crystal, space group, theory, result
In₂Ho₁₃, #12, "ML-r2SCAN+rVV10, quasi-harmonic to first order", average linear CTE at 300 K (r2SCAN) 10.0 ppm/°C
Ru₂CoTa, #123, ML-r2SCAN, average linear thermal expansion coefficient at 300 K 7.7 ppm/°C